Estimates, from a fitted model

Columns: ML-estimated energy gap [eV]; ML-estimated volume per atom [Å³]; ML-estimated thermal conductivity λ [W/(m K)]; ML-estimated melting point [K]; ML-estimated heat of formation [eV/atom]
KAg1.96Cl0.04CuO2 is 1.80, 18.70, 0.79, 925, -0.72
S0.6Se0.4 is 2.24, 26.2, 1.8, 396, 0.00
YAs2BO8 (No. 141) is 5.54, 11.97, 7.4, 1505, -2.36
Eu(AuS)2 is 1.70, 22.6, 1.3, 1279, -0.98
Nb3S4Cl is 0.74, 18.61, 3.8, 1602, -1.31
Er(GaSe2)3 is 2.18, 24.8, 0.8, 1278, -1.10
AlV(TeF4)2 is 2.42, 16.13, 1.2, 726, -2.63
Ge2Pb3S8 is 2.14, 24.8, 0.9, 1022, -0.47
Mg2YbTbO6 is 3.26, 11.49, 4.0, 2063, -3.33
Cd0.96Y0.04O is 2.71, 13.28, 5.0, 1618, -1.43
Ba0.009Ca0.291MoO4Pb0.4Sr0.3 is 3.50, 14.27, 1.8, 1449, -2.30
Rb2IrBr6 is 1.49, 31.5, 0.62, 757, -1.15
Cs2NaBi0.04Sb0.96Br6 is 2.40, 36.9, 0.30, 843, -1.46
BaNd3PdRhO8 is 1.68, 13.95, 1.8, 2030, -2.75
InNbTe3 is 0.17, 29.0, 0.9, 1145, -0.46
CrCuSb3Se7 is 0.61, 24.2, 0.8, 923, -0.37
YTlSe2 is 1.54, 28.5, 1.2, 1538, -1.53
BeZn4S5 is 4.02, 18.58, 6.1, 1737, -1.08
K5P(S2Cl)2 is 3.57, 28.1, 0.8, 862, -1.47
Cs2SiHgS4 is 3.10, 30.7, 0.51, 988, -1.09
SrZnGeS4 is 3.44, 23.6, 1.5, 1311, -1.22
Sr2PCl is 2.16, 29.9, 2.2, 1710, -1.91
CdIn3.94Ga0.06P4S is 1.42, 25.3, 7.2, 1293, -0.42
VZn2N2.7O0.3 is 2.10, 11.77, 5.0, 1590, -0.66